Properties predicted by machine learning for possibly hypothetical materials (not first-principles results).

compound	symmetry	case	functional	remark	result
Mg4RhPt	I422	-	ML-r2SCAN	-	estimated E_gap 0.0 eV
(001)-oriented Sc₂Sn₃Bi surface	I4₁/amd	-	ML-r2SCAN	-	γ_surf 0.6 J/m^2
amorphous Si51K31P18 oxide	-	-	ML-r2SCAN+rVV10	a learned potential made the glass	density (d) 2.3 g/cm3
MgZrGa₂	P4/mmm	-	ML-r2SCAN	-	K_0 91 GPa
Cu₂Ni₅O₈	P4/mnc	-	ML-HSE06	-	estimated E_gap 1.8 eV
ScInSe₂	R3m	Cl dopant on a Se site (Cl_Se), in the growth environment that most promotes this defect	ML-r2SCAN+rVV10 with HSE06 band edges	further charges may be stable	formation energy ΔE_f with the Fermi level at the center of the bandgap 0.7 eV
(022̄1)-oriented KTiReN₄ surface	R3̄m	-	ML-r2SCAN+rVV10	-	IP 4.7 eV
non-crystalline Al₀.₃₅B₀.₃₄Ba₀.₁₈Si₀.₁₃O₁.₄₇₅	-	-	ML-r2SCAN+rVV10	a learned potential made the glass	Young modulus 56 GPa